formula & symmetry & theory & predicted bandgap [eV] \\
\hline
YF$_3$ & No. 2 & ML-HSE06+D3 & 10.09 \\
AuGaF8 & P-1 & ML-HSE & 3.67 \\
CsRbLi$_2$OBr$_2$ & No. 107 & ML-HSE & 3.92 \\
Cs2KIn3F12 & R-3m & ML-HSE & 6.65 \\
K$_6$InSb$_4$O$_5$F$_4$ & No. 47 & ML-HSE & 0.00 \\
K2LiScP2 & Ibam & ML-HSE & 2.24 \\
K$_2$SrPbBi$_2$ & No. 26 & ML-HSE & 0.13 \\
Tl$_3$ScS$_3$ & No. 11 & ML-HSE & 1.19 \\
Ca2YbSbO6 & I-4m2 & ML-HSE & 4.70 \\
K2SeScBi2 & P-4m2 & ML-HSE & 0.00 \\
Mg$_2$Sc$_3$Ti$_5$N$_{10}$ & No. 166 & ML-HSE & 0.00 \\
AlGaO$_2$F$_2$ & No. 25 & ML-HSE & 5.74 \\